| formula | space group | case | method | formation energy of a close antisite pair [eV] |
|---|---|---|---|---|
| CdV2O4 | I41/a, tetragonal | V and Cd on each other's sites, charge: 0 | ML-r2SCAN+U | 1.4 |
| CaBeSe2 | P-4m2, tetragonal | Ca and Be on each other's sites, charge: 0 | ML-r2SCAN+rVV10 | 0.6 |
| ZrSi3 | Fm-3m, cubic | Zr and Si on each other's sites, charge: 0 | ML-r2SCAN meta-GGA | 2.7 |
| lithium triniobate (LiNb3O8) | C2/c, monoclinic | Li and Nb on each other's sites, charge: 0 | ML-r2SCAN meta-GGA | 1.6 |
| Co2NbSi | Fm-3m, cubic | Si and Nb on each other's sites, charge: 0 | ML-r2SCAN meta-GGA | 1.5 |
| Dy4Ga2SiS7 | Pm, monoclinic | Si and Ga on each other's sites, charge: 0 | ML-r2SCAN+rVV10 | 0.7 |
| TlPO4·H2O | P-1 | H and P on each other's sites, charge: 0 | ML-r2SCAN+rVV10 | 4.0 |
| Ba3BiPd2O9 | C2/c, monoclinic | Pd and Bi on each other's sites, charge: 0 | ML-r2SCAN meta-GGA | 0.5 |
| La3Pt4In4 | Immm, orthorhombic | In and Pt on each other's sites, charge: 0 | ML-r2SCAN meta-GGA | 1.0 |
| HgW4S8 | R-3m | Hg and W on each other's sites, charge: 0 | ML-r2SCAN+rVV10 | 5.3 |
| barium yttrium oxide (BaY2O4) | Pnma, orthorhombic | Ba and Y on each other's sites, charge: 0 | ML-r2SCAN meta-GGA | 2.2 |
| Hg2CdMgS4 | I-42m, tetragonal | Cd and Hg on each other's sites, charge: 0 | ML-r2SCAN meta-GGA | 0.0 |
| Cs4PrDy2BiS8 | C2/m, monoclinic | Dy and Pr on each other's sites, charge: 0 | ML-r2SCAN+rVV10 | -0.1 |
| CuV2Se2S2 | F-43m, cubic | V and Se on each other's sites, charge: 0 | ML-r2SCAN meta-GGA | 4.2 |
| Ba8Cd6PPd7 | R-3m, rhombohedral | Pd and P on each other's sites, charge: 0 | ML-r2SCAN meta-GGA | 0.6 |
| Mg3CuAg2In3 | P-62m, hexagonal | In and Ag on each other's sites, charge: 0 | ML-r2SCAN meta-GGA | 0.3 |
| AuNiAs2 | I-42d, tetragonal | As and Ni on each other's sites, charge: 0 | ML-r2SCAN+rVV10 | 1.7 |
| CaHo2S4 | Pnma, orthorhombic | Ca and S on each other's sites, charge: 0 | ML-r2SCAN meta-GGA | 7.5 |
| GeTe2Pd5 | Pnma, orthorhombic | Ge and Pd on each other's sites, charge: 0 | ML-r2SCAN meta-GGA | 1.4 |
| Zr2Al4C5 | R-3m, rhombohedral | Al and Zr on each other's sites, charge: 0 | ML-r2SCAN meta-GGA | 3.1 |
| Rh3IrAl4 | Pmmm, orthorhombic | Al and Rh on each other's sites, charge: 0 | ML-r2SCAN meta-GGA | 3.0 |
| Sr2La3NpN6 | C2/m, monoclinic | La and Np on each other's sites, charge: 0 | ML-r2SCAN meta-GGA | 1.5 |
| Hf5AuPb3 | P63/mcm | Au and Pb on each other's sites, charge: 0 | ML-r2SCAN meta-GGA | 0.8 |
| La2Mn2Ge2C | C2/m, monoclinic | Mn and C on each other's sites, charge: 0 | ML-r2SCAN meta-GGA | 2.9 |
| CoSn3 | I41/acd, tetragonal | Co and Sn on each other's sites, charge: 0 | ML-r2SCAN meta-GGA | 2.4 |
| YScCr2O6 | R3, rhombohedral | Y and Cr on each other's sites, charge: 0 | ML-r2SCAN+U | 2.4 |
| TiNiAs | Pnma, orthorhombic | Ni and Ti on each other's sites, charge: 0 | ML-r2SCAN meta-GGA | 1.8 |
| Cu3In | Pm-3m | In and Cu on each other's sites, charge: 0 | ML-r2SCAN meta-GGA | 0.6 |
| BiSbS3 | R3m, rhombohedral | Bi and Sb on each other's sites, charge: 0 | ML-r2SCAN+rVV10 | -0.2 |
| YCu2O4 | C2/c, monoclinic | Cu and Y on each other's sites, charge: 0 | ML-r2SCAN meta-GGA | 3.5 |
| Ga6Sn5 | C2/c, monoclinic | Ga and Sn on each other's sites, charge: 0 | ML-r2SCAN meta-GGA | 0.1 |
| NiPtGa | P63/mmc, hexagonal | Pt and Ni on each other's sites, charge: 0 | ML-r2SCAN meta-GGA | 0.3 |